Surrogate-model predictions

Q: What does estimated r2SCAN+rVV10 give for Cmcm HfGe2(010) on P63/mmc Ho(0001)?
A: The ideal work of separation is 3.2 J/m2.

Task: estimate the estimated r2SCAN+rVV10 result for the scandium nitride (001)–AgMg (110) interface (remark: this method failed its lab check).
Answer: ideal work of separation 1 J/m2

Q: What does estimated r2SCAN+rVV10 give for P21/c Ca3WO6(10-1) on F-43m BeTe(110)?
A: The ideal work of separation is 1.6 J/m2.

Q: What does estimated r2SCAN+rVV10 give for Pm-3m MgPd(111) on Cmce Ga(100)?
A: The ideal work of separation is 2.8 J/m2.

Task: estimate the estimated r2SCAN+rVV10 result for an I4/m Ti₄O₅ (101)/P6₃mc Ru₇B₃ (0001) junction.
Answer: ideal work of separation 5 J/m2

Task: estimate the estimated r2SCAN+rVV10 result for a Pm-3m TmAu (100)/Fm-3m calcium (111) junction.
Answer: ideal work of separation 2.2 J/m2

Task: estimate the estimated r2SCAN+rVV10 result for a Fm-3m cobalt (100)/Fm-3m copper (111) junction.
Answer: ideal work of separation 3.6 J/m2

Task: estimate the estimated r2SCAN+rVV10 result for a P6₃/mmc hafnium (10-11)/Fd-3m silver molybdate (111) junction (remark: this method failed a lab check: work of separation).
Answer: ideal work of separation 4 J/m2

Q: What does estimated r2SCAN+rVV10 give for a Fm-3m rhodium (100)/I4/mmm lead tetrafluoride (001) junction (remark: this method failed a lab check: work of separation)?
A: The ideal work of separation is 2.1 J/m2.

Q: What does estimated r2SCAN+rVV10 give for a P-3m1 tantalum hemicarbide (10-10)/P4₂/mnm germanium dioxide (100) junction (remark: this method failed a lab check: work of separation)?
A: The ideal work of separation is 4.6 J/m2.

Q: What does estimated r2SCAN+rVV10 give for a P-6m2 tungsten carbide (11-20)/Fm-3m dysprosium dihydride (111) junction?
A: The ideal work of separation is 2.7 J/m2.

Task: estimate the estimated r2SCAN+rVV10 result for an I4₁/amd tin (100)/Pm-3m Ti₃AlC (110) junction.
Answer: ideal work of separation 3.3 J/m2

Task: estimate the estimated r2SCAN+rVV10 result for Cmcm ZrSi(001) on Im-3m W(110).
Answer: ideal work of separation 4.2 J/m2

Q: What does estimated r2SCAN+rVV10 give for a P-4m2 AlGaAs₂ (100) [zincblende (110)]/R-3m boron (11-20) junction?
A: The ideal work of separation is 1.6 J/m2.

Q: What does estimated r2SCAN+rVV10 give for Im-3m W(100) on I41md NbAs(001)?
A: The ideal work of separation is 5 J/m2.

Q: What does estimated r2SCAN+rVV10 give for F-43m TiPtSn(100) on R-3m KPrS2(10-14)?
A: The ideal work of separation is 1.1 J/m2.

Task: estimate the estimated r2SCAN+rVV10 result for Pm-3m ScPt3(111) on Pm-3m CuAu3(111).
Answer: ideal work of separation 3.5 J/m2

Q: What does estimated r2SCAN+rVV10 give for a P4/mmm MnIr (110)/Fm-3m calcium fluoride (110) junction (remark: this method failed a lab check: work of separation)?
A: The ideal work of separation is 1 J/m2.

Task: estimate the estimated r2SCAN+rVV10 result for a Fm-3m magnesium stannide (110)/Fddd RuAl₂ (111) junction.
Answer: ideal work of separation 1.7 J/m2

Task: estimate the estimated r2SCAN+rVV10 result for Fd-3m Si(100) on Pbca ZnSb(001).
Answer: ideal work of separation 1.3 J/m2

Q: What does estimated r2SCAN+rVV10 give for a F-43m indium arsenide (110)/Fm-3m zirconia (110) junction?
A: The ideal work of separation is 0.8 J/m2.

Q: What does estimated r2SCAN+rVV10 give for a C2/m Ni₃Sn₄ (001)/Fdd2 Ba₃P₄ (110) junction (remark: this method failed a lab check: work of separation)?
A: The ideal work of separation is 1.1 J/m2.

Task: estimate the estimated r2SCAN+rVV10 result for an I4/mmm NbPd₃ (101)/Pnna tin tungstate (010) junction (remark: this method failed a lab check: work of separation).
Answer: ideal work of separation 2.8 J/m2

Q: What does estimated r2SCAN+rVV10 give for Ibam Ba2ZnSb2(110) on P63mc CdS(10-10)?
A: The ideal work of separation is 0.6 J/m2.

Task: estimate the estimated r2SCAN+rVV10 result for a Pnma Pd₃B (001)/F-43m TiPtSn (110) junction (remark: this method failed a lab check: work of separation).
Answer: ideal work of separation 3.1 J/m2

Q: What does estimated r2SCAN+rVV10 give for a F-43m cadmium sulfide (111)B/F-43m aluminum arsenide (111)A junction?
A: The ideal work of separation is 2 J/m2.

Q: What does estimated r2SCAN+rVV10 give for a P6₃/mmc titanium (0001)/Fm-3m PaAs (100) junction?
A: The ideal work of separation is 3.1 J/m2.

Q: What does estimated r2SCAN+rVV10 give for a Fm-3m aluminum (111)/Fm-3m rubidium selenide (111) junction (remark: this method failed a lab check: work of separation)?
A: The ideal work of separation is 0.3 J/m2.

Task: estimate the estimated r2SCAN+rVV10 result for the yttrium orthovanadate (110)–CuAu (101) interface (remark: this method failed a lab check: a work of adhesion's change between two substrates).
Answer: ideal work of separation 0.6 J/m2

Q: What does estimated r2SCAN+rVV10 give for a Fm-3m thorium (111)/I4/mcm Ir₃Si (110) junction?
A: The ideal work of separation is 5.2 J/m2.

Q: What does estimated r2SCAN+rVV10 give for a P6/mmm tantalum diboride (10-11)/Im-3m radium (110) junction?
A: The ideal work of separation is 1.6 J/m2.

Q: What does estimated r2SCAN+rVV10 give for Fm-3m LaMg3(111) on Fd-3m LaRh2(111)?
A: The ideal work of separation is 2.9 J/m2.